Machine-learning estimates for known or invented materials (not first-principles results):

thallium protactinium sulfide (Tl4PaS4) [C2/m] was studied in ML-r2SCAN+rVV10 shifted to the HSE06 gap, where its static refractive index n(0) equals 2.66. Within ML-r2SCAN+rVV10 shifted to the HSE06 gap, Ba3ZnTe2S3 [P6_3/m] is found to have a static refractive index n(0) of 2.54.